Estimated by a model fitted to DFT

Compound & Symmetry & Case & Method & Remark & Result \\
\hline
zinc-blende BAs & - & Li_i interstitial beside a Li_i interstitial & estimated HSE06 & shallow levels aren't counted & ε(+2/0) referenced to the valence band edge 1.6 eV \\
diamond cubic Si & - & nearest-neighbour configuration of the K_i defect and interstitial Mn & estimated HSE06 & - & binding energy of the complex formed via K_i(+1) + Mn_i(+1) → K_i–Mn_i(+2) 0.01 eV \\
hexagonal La2O3 & - & complex of As at a La site and Re on the La site & ML-estimated HSE06 & shallow levels aren't counted & (-1/-2) level measured from the valence band maximum 3.87 eV \\
CaF2 & Fm-3m & diffusing K interstitials with charge +1, fluorite-type & ML-r2SCAN & - & migration enthalpy 1.84 eV \\
InGaZnO4 & P2/m & Mg_Ga-Sn_In pair, an ordered alloy & ML-HSE06 & shallow levels aren't counted & thermodynamic +1/0 level above the valence band 0.11 eV \\
zinc-blende GaAs & F-43m & nearest-neighbor pair of interstitial Fe and C on the As site & ML-HSE06 & shallow levels aren't counted & ε(0/-1) − E_V 1.14 eV \\
β-Ga2O3 & C2/m & Ti on Ga's site next to interstitial Ga & ML-HSE06 & - & charge-neutral pair binding energy 0.29 eV \\
β-Si3N4 & - & Mg on Si's site next to Zr on Si's site & ML-estimated HSE06 & - & binding energy (positive if they attract) (Mg_Si(0) + Zr_Si(0) + h⁺ → Mg_Si–Zr_Si(+1)) 0.71 eV \\
4H-SiC & P63mc & nearest-neighbour configuration of Ag at a site normally held by C and the Cl_C substitutional defect & ML-predicted HSE06 & shallow levels aren't counted & transition level for +2/+1 relative to the VBM 1.17 eV \\
Hf0.5Zr0.5O2 in hafnia's polar orthorhombic form, with Hf and Zr in alternate (001) planes & - & single F atom replacing O in the first coordination shell of Li occupying one Hf site & estimated HSE06 & shallow levels aren't counted & 0/-2 charge-state transition energy above the VBM 1.43 eV \\
wurtzite ZnO & - & K substituting for Zn paired with a Na atom occupying a Zn site & estimated HSE06 & - & equilibrium binding energy at mid-gap -0.42 eV \\
theta-Al2O3 & - & nearest-neighbour configuration of the V_Al defect and Ba on the Al sublattice & ML-HSE06 & - & binding energy for all-neutral constituents 2.76 eV \\
HfO2 & P21/c & interstitial Co diffusion, monoclinic, charge +3 & ML-estimated HSE06 & - & rate-limiting migration barrier 3.72 eV \\
germanium & - & As on Ge's site next to interstitial Li & ML-estimated HSE06 & shallow levels aren't counted & +2/0 thermodynamic level (from VBM) 0.56 eV \\
α-quartz SiO2 & P3221 & Na at an interstitial site immediately neighbouring one Zn atom in place of a host Si atom & estimated HSE06 & shallow levels aren't counted & ε(0/-1) − E_V 1.74 eV \\
cuprite Cu2O & - & N occupying one O site in the first coordination shell of the O vacancy & ML-predicted HSE06 & shallow levels aren't counted & 0/-1 transition level relative to the CBM (downward) 1.33 eV \\
quartz-type GeO2 & - & nitrogen at an oxygen site beside boron replacing a germanium atom & ML-HSE06 & shallow levels aren't counted & transition level above valence band (+1/0) 2.45 eV \\
HfSiO4 & I41/amd & B on the Si site next to a C_Hf substitution & estimated HSE06 & - & binding energy of the neutral pair 1.07 eV \\
BN & F-43m & Pd migration by the interstitial mechanism, zinc-blende, charge +2 & estimated HSE06 & - & migration barrier 2.15 eV \\
bixbyite Y2O3 & - & single Te atom replacing O as a nearest neighbour of Al substituting for Y & ML-estimated HSE06 & shallow levels aren't counted & ε(+5/+4) − E_V 0.12 eV \\
bixbyite In2O3 & - & substitutional Ge on the In sublattice beside B replacing an In atom & surrogate HSE06 & shallow levels aren't counted & +2/+1 level, VBM-referenced 0.58 eV \\
bixbyite Sc2O3 & - & Cr_i defect immediately neighbouring substitutional F on the O site & surrogate HSE06 & shallow levels aren't counted & distance of the -1/-2 level below the conduction band 0.21 eV \\
wurtzite AlN & - & Fe on Al's site next to W on Al's site & surrogate HSE06 & shallow levels aren't counted & transition level for +1/0 relative to the VBM 3.02 eV \\
ZnTe & - & +2 state of mobile interstitial Mg, zinc-blende & ML-r2SCAN & - & migration barrier 0.78 eV \\
monoclinic ZrO2 & - & beryllium on the zirconium site paired with nitrogen replacing an oxygen atom & ML-HSE06 & - & pair binding energy (Be_Zr(-2) + N_O(-1) → Be_Zr–N_O(-3)) -0.49 eV \\
CuAu-type InGaAs2 & - & Y_In-V_Ga pair, an ordered alloy & ML-estimated HSE06 & - & binding energy for Y_In(0) + v_Ga(-1) → Y_In–v_Ga(-1) 0.18 eV \\
zinc-blende ZnSe & - & C at a site normally held by Se and C occupying one Se site side by side & ML-HSE06 & shallow levels aren't counted & location of ε(+2/0) above the valence band edge 0.25 eV \\
bulk 2H-WS2 & - & interstitial Mo atom carrying total charge +2 & ML-predicted r2SCAN & - & activation energy for migration 1.16 eV \\
bulk 2H-WSe2 & - & Cu_W-P_Se pair & surrogate HSE06 & shallow levels aren't counted & ε(-2/-3) above the valence band maximum 1.43 eV \\